# Machine-learning estimates for known or invented materials (not simulated directly)

crystal & space group & functional & Abbe number \\
\hline
Fr2Rb3Sm2Pb2Br15 & C2/c & ML-r²SCAN shifted to the HSE06 gap + spin-orbit coupling & 16.2 \\
Ba$_6$Er$_2$Ga$_4$O$_{15}$ & No. 13 & ML-r²SCAN shifted to the HSE06 gap & 42.1 \\
YAlTiO$_5$ & No. 2 & ML-r²SCAN shifted to the HSE06 gap & 32.4 \\
RbAcO$_2$ & No. 166 & ML-r²SCAN+rVV10 shifted to the HSE06 gap & 36.4 \\
CsH$_3$ & No. 63 & ML-r²SCAN shifted to the HSE06 gap & 16.5 \\
Cs$_2$CdFe(CN)$_6$ & No. 225 & ML-r²SCAN shifted to the HSE06 gap & 39.5 \\
Li$_{15}$H$_{23}$CsO$_5$ & No. 1 & ML-r²SCAN+rVV10 shifted to the HSE06 gap & 31.0 \\
FrCs$_2$Zn$_2$H$_9$ & No. 4 & ML-r²SCAN shifted to the HSE06 gap & 25.1 \\
MgSrYSbO$_6$ & No. 7 & ML-r²SCAN shifted to the HSE06 gap & 48.9 \\
Sn$_2$(PO$_4$)$_2$(SeO$_4$) & No. 9 & ML-r²SCAN shifted to the HSE06 gap & 53.5 \\
CdHfS$_3$ & No. 36 & ML-r²SCAN+rVV10 shifted to the HSE06 gap & 9.2 \\
Ba6Y2Te3O18 & R-3m & ML-r²SCAN shifted to the HSE06 gap & 44.7 \\